Estimated by a model fitted to DFT

Crystal & System & Theory & Result \\
\hline
4H-SiC & nearest-neighbour pair of Hf substituting for C and N on the Si sublattice & ML-estimated HSE06 & stabilization energy of the pair in Hf_C(0) + N_Si(-1) → Hf_C–N_Si(-1) 2.5 eV \\
ferroelectric orthorhombic HfO2 & one La atom in place of a host Hf atom adjacent to one Te atom in place of a host O atom & ML-estimated HSE06 & defect-pair binding energy for La_Hf(+1) + Te_O(+6) → La_Hf–Te_O(+7) 1.53 eV \\